Machine-learning estimates, not calculations

alpha-Al2O3 (R-3c), Fe on Al's site next to La on Al's site by ML-estimated HSE06 => binding energy (> 0 is attractive) for neutral pair from neutral constituents 0.31 eV
alpha-quartz SiO2 (P3221), As on O's site next to F on O's site by ML-HSE06 => binding energy (> 0 is attractive) for As_O′ + F_O^{•} -> (As_O–F_O)^{×} 2.75 eV
monoclinic hafnium(IV) oxide, Na_i–W_Hf center by ML-HSE06 => binding energy (> 0 is attractive) for Fermi level in the middle of the gap -0.04 eV
wurtzite gallium mononitride, La_Ga–Al_Ga center by surrogate HSE06 => binding energy (> 0 is attractive) for Al_Ga^{×} + La_Ga^{•} -> (Al_Ga–La_Ga)^{•} 0.1 eV